Values estimated by a neural network for materials that may not exist (not simulated directly)

[ML-r2SCAN+rVV10] tetragonal potassium bismuth chloride (K3BiCl6) [P4_2/m]: shear modulus = 8.8 GPa
[ML-r2SCAN+rVV10] triclinic AuS2Br2 [P-1]: shear modulus = 8.3 GPa
[ML-r2SCAN+rVV10] rhombohedral Rb2HfSn8Au2S19 [R-3m]: shear modulus = 14.3 GPa
[ML-r²SCAN] Mg4Al3Fe6Pt3 [Pmmm]: shear modulus = 55 GPa
[ML-r²SCAN] trigonal intermetallic Sc4GaNi12Ir2 [P-3m1]: shear modulus = 75 GPa
[ML-r²SCAN] monoclinic CuW2AsO8 [C2/c]: shear modulus = 40.9 GPa
[ML-r2SCAN+rVV10] orthorhombic hafnium vanadium iron antimonide (Hf10VFeSb7) [Pnma]: shear modulus = 60 GPa
[ML-r²SCAN] tetragonal intermetallic LiPd5Al2 [I4/mmm]: shear modulus = 60 GPa